amorphous H52Y31Si17 oxynitride with 20% N by ML-r²SCAN+rVV10 (remark: a learned potential made the glass) → average cation coordination number 4.9
F-43m GaAs(110) on Fd-3m Si(100) by ML-r²SCAN+rVV10 → shortest nearest-neighbour distance across the interface 2.3 angstrom